# Neural-network predictions for materials that may not exist

ML-r2SCAN with HSE06 band edges run on VIr deposited on Ge (100) (remark: this method failed a lab check) finished: Schottky barrier to the valence band = 0.1 eV
ML-r2SCAN with HSE06 band edges run on ZrNi on SiGe(001) (remark: this method failed a lab check) finished: Schottky barrier to the valence band = 0.5 eV
ML-r2SCAN with HSE06 band edges run on Hf5Si3 deposited on 3C-SiC (100) (remark: this method failed a lab check) finished: Schottky barrier to the valence band = 1.8 eV
ML-r2SCAN with HSE06 band edges run on Pd2As deposited on c-BN (001) (remark: this method failed a lab check) finished: Schottky barrier to the valence band = 2.4 eV
ML-r2SCAN with HSE06 band edges run on ErZn12 deposited on 3C-SiC (100) (remark: this method failed a lab check; 4f levels left out) finished: Schottky barrier to the valence band = 1.7 eV
ML-r2SCAN with HSE06 band edges run on ZrNi deposited on O-terminated diamond (111) (remark: this method failed a lab check) finished: Schottky barrier to the valence band = 1.7 eV
ML-r2SCAN with HSE06 band edges run on TiAl2 deposited on InAlAs2 (001) (remark: this method failed a lab check) finished: Schottky barrier to the valence band = 0.9 eV
ML-r2SCAN with HSE06 band edges run on AuPb2 deposited on H-terminated diamond (100) (remark: this method failed a lab check) finished: Schottky barrier to the valence band = 0.5 eV
ML-r2SCAN with HSE06 band edges run on Er5Ga3 deposited on GaSb (110) (remark: this method failed a lab check; 4f levels left out) finished: Schottky barrier to the valence band = 0.4 eV
ML-r2SCAN with HSE06 band edges run on Zr5Ge3 deposited on O-terminated diamond (100) (remark: this method failed a lab check) finished: Schottky barrier to the valence band = 2.1 eV
ML-r2SCAN with HSE06 band edges run on Hf3Si2 deposited on ZnO (10-10) (remark: this method failed a lab check) finished: Schottky barrier to the valence band = 2.7 eV
ML-r2SCAN with HSE06 band edges run on Co2Si deposited on 6H-SiC (000-1) (remark: this method failed a lab check) finished: Schottky barrier to the valence band = 1.8 eV
ML-r2SCAN with HSE06 band edges run on YPd3 deposited on Ga2AsSb (001) (remark: this method failed a lab check) finished: Schottky barrier to the valence band = 0.3 eV
ML-r2SCAN with HSE06 band edges run on ErS deposited on diamond (110) (remark: this method failed a lab check; 4f levels left out) finished: Schottky barrier to the valence band = 1.0 eV
ML-r2SCAN with HSE06 band edges run on PtAl2 deposited on diamond (100) (remark: this method failed a lab check) finished: Schottky barrier to the valence band = 0.7 eV
ML-r2SCAN with HSE06 band edges run on MoIr3 deposited on 6H-SiC (000-1) (remark: this method failed a lab check) finished: Schottky barrier to the valence band = 2.0 eV
ML-r2SCAN with HSE06 band edges run on Zr2Rh deposited on N-terminated diamond (100) (remark: this method failed a lab check) finished: Schottky barrier to the valence band = 1.7 eV
ML-r2SCAN with HSE06 band edges run on Ta3B4 deposited on ZnO (10-10) (remark: this method failed a lab check) finished: Schottky barrier to the valence band = 2.6 eV
ML-r2SCAN with HSE06 band edges run on TiGa3 on 3C-SiC(001) (remark: this method failed a lab check) finished: Schottky barrier to the valence band = 1.8 eV
ML-r2SCAN with HSE06 band edges run on ScAg on SiGe(110) (remark: this method failed a lab check) finished: Schottky barrier to the valence band = 0.5 eV
ML-r2SCAN with HSE06 band edges run on Au3In deposited on O-terminated diamond (111) (remark: this method failed a lab check) finished: Schottky barrier to the valence band = 1.3 eV
ML-r2SCAN with HSE06 band edges run on NbIr3 deposited on AlGaAs2 (110) (remark: this method failed a lab check) finished: Schottky barrier to the valence band = 1.0 eV
ML-r2SCAN with HSE06 band edges run on PdZn deposited on AlN (000-1) (remark: this method failed a lab check) finished: Schottky barrier to the valence band = 2.0 eV
ML-r2SCAN with HSE06 band edges run on Ti3Pt on ZnO(0001) (remark: this method failed a lab check) finished: Schottky barrier to the valence band = 3.1 eV